# Properties predicted by machine learning for possibly hypothetical materials

Pt(100) (Fm$\bar{3}$m) on top of K$_3$Sb(10$\bar{1}$1) (P6$_3$/mmc)
functional: ML-r2SCAN+rVV10
remark: this method failed a lab check
work of separation: 1.9 J/m²

indium ruthenium oxide InRuO$_3$ (space group R32)
functional: ML-GGA-PBEsol
shear modulus: 66 GPa